Rough figures, taken from calculations and perturbed at random.

For the E(impurity in Ge) − E(impurity in Si) of interstitial H at the Ge/Si(111) interface (incorporated dose: 1.95x10^14 at/cm2), approximate HSE06 hybrid DFT yields 0.00 eV.
Within approximate r2SCAN+rVV10 with HSE06 band edges, the CBO (PtTeSe relative to Mo0.75W0.25S2) for PtTeSe on Mo0.75W0.25S2 comes to about -0.40 eV.
The approximate r2SCAN meta-GGA prediction for the substitutional impurity energy in the second atomic plane of germanium, referenced to the principal interface site of Zn in place of Ge or Si at the interface of Ge on Si(001) (1.69×10¹⁴ per cm²) is 0.01 eV.
The approximate HSE06 hybrid DFT metastable charge-state transition level (0/−1) referenced to the VBM for the (Va_{O}–Va_{La}) defect complex in hexagonal La2O3 (remark: the host may rearrange around v_La–v_O(0)) is 1.0 eV.
